Machine-learning estimates, not calculations

When mobile interstitial Fe [+2] in HfO2 (Pca21) (polar orthorhombic) is calculated with estimated HSE06, the migration barrier is 2.68 eV.